A fitted model's guesses (not simulated directly)

formula, space group, system, theory, remark, result
amorphous Si0.56Na0.3B0.14Ox, -, -, ML-r²SCAN+rVV10, a learned potential made the glass, elastic modulus (E) 46 GPa
(01-12) MgO3Tc surface, "R-3, rhombohedral", from the bulk band edges, ML-HSE, -, ionization potential 6.0 eV
InxGa1−xAs (x = 0.5625)/InxAl1−xAs (x = 0.25) heterojunction grown on AlAs0.375Sb0.625(001), -, -, ML-HSE06+SOC, this method failed a lab check, hole barrier from In0.5625Ga0.4375As into In0.25Al0.75As 0.3 eV
LaYBiO2, I4mm, -, ML-r²SCAN, -, resistivity ρ at 300 K 27 uOhm cm
crystalline Nb3TiN4/a-SiO2 interface, -, -, ML-r²SCAN, a learned potential made the glass, work of separation W_sep without relaxation 0.7 J/m2
Be5Cd3Mg2S10, "Cm, monoclinic", "neutral vacant Be site (Va_{Be}), Be-rich", ML-r²SCAN, -, formation energy E_f 4.7 eV
Mg3ZnS4, P-43m, S on Zn's site, ML-DD-RSH-CAM, further charges may be stable, (+1/0) charge transition level above the VBM 1.6 eV
amorphous Mo52Fe48, -, -, ML-r²SCAN, a learned potential made the glass; the modulus is about 15% above a fully relaxed glass's, elastic modulus (E) 154 GPa
Mg2ZnSi, F-43m, -, ML-r²SCAN, -, estimated bandgap 0.0 eV
Rb2Sc3Te6, "C2/m, monoclinic", -, ML-GGA-PBEsol, -, resistivity ρ at 300 K 62 uOhm cm
Ba2O8Si3, "P21/c, monoclinic", vanadium atom occupying a Si lattice site, ML-HSE, further charges may be stable, (+1/0) charge transition level above the VBM 2.8 eV
Ir (001) coating on Ga2O3 (0001) (corundum structure), -, -, ML-r²SCAN+rVV10 with HSE06 band edges, -, Schottky barrier Φ_n 1.9 eV